Nb2As3 is associated with an ML-estimated electrical resistivity of 235 μΩ·cm.